Cu₂Ga₀.₀₉Ge₀.₉₁Se₃ -> ML-estimated shear modulus: 22 GPa